Machine-learning estimates, not calculations

gallium mononitride, aluminum–iron complex (Al<sub>Ga</sub>–Fe<sub>i</sub>) | estimated DFT-HSE06 | pair binding energy (positive if bound) for Al<sub>Ga</sub><sup>0</sup> + Fe<sub>i</sub><sup>3+</sup> → (Al<sub>Ga</sub>–Fe<sub>i</sub>)<sup>3+</sup>: -0.04 eV
α-quartz silicon(IV) oxide, arsenic–phosphorus complex (As<sub>Si</sub>–P<sub>O</sub>) | surrogate DFT-HSE06 | pair binding energy (positive if bound) for As<sub>Si</sub><sup>+</sup> + P<sub>O</sub><sup>-</sup> → (As<sub>Si</sub>–P<sub>O</sub>)<sup>0</sup>: 3.37 eV
aluminium nitride, magnesium–tin complex (Mg<sub>Al</sub>–Sn<sub>Al</sub>) | ML-estimated DFT-HSE06 | pair binding energy (positive if bound) for Mg<sub>Al</sub><sup>-</sup> + Sn<sub>Al</sub><sup>-</sup> → (Mg<sub>Al</sub>–Sn<sub>Al</sub>)<sup>2-</sup>: -0.32 eV
4H-SiC (space group P63mc), I on C's site next to Ti on Si's site | ML-estimated DFT-HSE06 | pair binding energy (positive if bound) for I<sub>C</sub><sup>-</sup> + Ti<sub>Si</sub><sup>0</sup> → (I<sub>C</sub>–Ti<sub>Si</sub>)<sup>-</sup>: 1.35 eV
β-Ga2O3 (space group C2/m), Be on Ga's site next to interstitial K | estimated DFT-HSE06 | pair binding energy (positive if bound) for Be<sub>Ga</sub><sup>0</sup> + K<sub>i</sub><sup>+</sup> → (Be<sub>Ga</sub>–K<sub>i</sub>)<sup>+</sup>: 0.54 eV
indium monophosphide, beryllium–gallium complex (Be<sub>In</sub>–Ga<sub>P</sub>) | surrogate DFT-HSE06 | pair binding energy (positive if bound) for neutral defects: 1.43 eV
rutile germanium(IV) oxide, lutetium–silicon complex (Lu<sub>Ge</sub>–Si<sub>Ge</sub>) | surrogate DFT-HSE06 | pair binding energy (positive if bound) for Lu<sub>Ge</sub><sup>0</sup> + Si<sub>Ge</sub><sup>0</sup> → (Lu<sub>Ge</sub>–Si<sub>Ge</sub>)<sup>0</sup>: 0.3 eV
baddeleyite-type hafnium(IV) oxide, substitutional titanium impurity at the hafnium site complexed with vanadium at an interstitial site | estimated DFT-HSE06 | pair binding energy (positive if bound) for Ti<sub>Hf</sub><sup>0</sup> + vanadium<sub>i</sub><sup>+</sup> → (Ti<sub>Hf</sub>–vanadium<sub>i</sub>)<sup>+</sup>: 0.76 eV
CuAu-I ordered In<sub>0.5</sub>Ga<sub>0.5</sub>As, substitutional lanthanum impurity at the gallium site complexed with vanadium at an interstitial site, an ordered alloy | ML-estimated DFT-HSE06 | pair binding energy (positive if bound) for La<sub>Ga</sub><sup>0</sup> + vanadium<sub>i</sub><sup>2+</sup> → (La<sub>Ga</sub>–vanadium<sub>i</sub>)<sup>2+</sup>: 0.21 eV
elemental silicon, tantalum–copper complex (Ta<sub>Si</sub>–Cu<sub>i</sub>) | ML-predicted DFT-HSE06 | pair binding energy (positive if bound) for Ta<sub>Si</sub><sup>0</sup> + Cu<sub>i</sub><sup>0</sup> → (Ta<sub>Si</sub>–Cu<sub>i</sub>)<sup>0</sup>: 0.7 eV
hexagonal lanthanum sesquioxide, bromine–zinc complex (Br<sub>O</sub>–Zn<sub>La</sub>) | ML-DFT-HSE06 | pair binding energy (positive if bound) for neutral defects: 5.34 eV
h-boron nitride, cadmium–scandium complex (Cd<sub>B</sub>–Sc<sub>B</sub>) | ML-DFT-HSE06 | pair binding energy (positive if bound) for Fermi level in the middle of the gap: 0.25 eV
diamond (carbon), silver–vacancy complex (Ag<sub>C</sub>–V<sub>C</sub>) | surrogate DFT-HSE06 | pair binding energy (positive if bound) for Ag<sub>C</sub><sup>2-</sup> + V<sub>C</sub><sup>-</sup> → (Ag<sub>C</sub>–V<sub>C</sub>)<sup>3-</sup>: 7.38 eV
bixbyite diindium trioxide (space group Ia-3), niobium–indium complex (Nb<sub>In</sub>–In<sub>i</sub>) | surrogate DFT-HSE06 | pair binding energy (positive if bound) for neutral defects: 0.23 eV
m-zirconium(IV) oxide, sulfur–scandium complex (S<sub>O</sub>–Sc<sub>Zr</sub>) | ML-predicted DFT-HSE06 | pair binding energy (positive if bound) for neutral defects: 1.45 eV
indium gallium zinc oxide (space group P2/m), barium–nitrogen complex (Ba<sub>Ga</sub>–N<sub>i</sub>), an ordered alloy | ML-estimated DFT-HSE06 | pair binding energy (positive if bound) for Ba<sub>Ga</sub><sup>-</sup> + N<sub>i</sub><sup>+</sup> → (Ba<sub>Ga</sub>–N<sub>i</sub>)<sup>0</sup>: 0.73 eV
magnesium monoxide, calcium–vacancy complex (Ca<sub>Mg</sub>–V<sub>O</sub>) | ML-estimated DFT-HSE06 | pair binding energy (positive if bound) for neutral defects: 0.1 eV
rutile tin(IV) oxide, lanthanum–zinc complex (La<sub>Sn</sub>–Zn<sub>Sn</sub>) | surrogate DFT-HSE06 | pair binding energy (positive if bound) for La<sub>Sn</sub><sup>-</sup> + Zn<sub>Sn</sub><sup>2-</sup> → (La<sub>Sn</sub>–Zn<sub>Sn</sub>)<sup>3-</sup>: -0.53 eV
gallium monoarsenide, chromium–copper complex (Cr<sub>i</sub>–Cu<sub>i</sub>) | estimated DFT-HSE06 | pair binding energy (positive if bound) for Cr<sub>i</sub><sup>0</sup> + Cu<sub>i</sub><sup>+</sup> + e⁻ → (Cr<sub>i</sub>–Cu<sub>i</sub>)<sup>0</sup>: 0.55 eV
tungstenite (tungsten(IV) sulfide) (space group P6<sub>3</sub>/mmc), arsenic–antimony complex (As<sub>S</sub>–Sb<sub>W</sub>) | ML-DFT-HSE06 | pair binding energy (positive if bound) for Fermi level at the valence band maximum: 0.28 eV
zinc monoxide, gallium–manganese complex (Ga<sub>Zn</sub>–Mn<sub>i</sub>) | estimated DFT-HSE06 | pair binding energy (positive if bound) for Ga<sub>Zn</sub><sup>+</sup> + Mn<sub>i</sub><sup>0</sup> + e⁻ → (Ga<sub>Zn</sub>–Mn<sub>i</sub>)<sup>0</sup>: 0.09 eV
2H-moly disulfide (space group P6<sub>3</sub>/mmc), cobalt–lithium complex (Co<sub>i</sub>–Li<sub>i</sub>) | ML-predicted DFT-HSE06 | pair binding energy (positive if bound) for Fermi level in the middle of the gap: -0.35 eV
corundum (aluminum(III) oxide), fluorine–iron complex (F<sub>i</sub>–Fe<sub>i</sub>) | ML-DFT-HSE06 | pair binding energy (positive if bound) for F<sub>i</sub><sup>0</sup> + Fe<sub>i</sub><sup>3+</sup> → (F<sub>i</sub>–Fe<sub>i</sub>)<sup>3+</sup>: 0.49 eV
rhombohedral perovskite lanthanum aluminium oxide, iron–nitrogen complex (Fe<sub>La</sub>–N<sub>O</sub>) | ML-DFT-HSE06 | pair binding energy (positive if bound) for Fermi level in the middle of the gap: 0.55 eV
zinc-blende Si<sub>0.5</sub>Ge<sub>0.5</sub> (space group F-43m), boron–lithium complex (B<sub>Ge</sub>–Li<sub>Si</sub>), an ordered alloy | ML-DFT-HSE06 | pair binding energy (positive if bound) for B<sub>Ge</sub><sup>-</sup> + Li<sub>Si</sub><sup>-</sup> → (B<sub>Ge</sub>–Li<sub>Si</sub>)<sup>2-</sup>: -0.04 eV
anatase titanium(IV) oxide, potassium at an interstitial site complexed with vanadium at an interstitial site | surrogate DFT-HSE06 | pair binding energy (positive if bound) for neutral defects: 0.08 eV
aluminium arsenide, niobium–tin complex (Nb<sub>Al</sub>–Sn<sub>Al</sub>) | surrogate DFT-HSE06 | pair binding energy (positive if bound) for Nb<sub>Al</sub><sup>+</sup> + Sn<sub>Al</sub><sup>+</sup> → (Nb<sub>Al</sub>–Sn<sub>Al</sub>)<sup>2+</sup>: -0.24 eV
cubic boron monoarsenide, lithium–cobalt complex (Li<sub>B</sub>–Co<sub>i</sub>) | ML-predicted DFT-HSE06 | pair binding energy (positive if bound) for Fermi level in the middle of the gap: 1.56 eV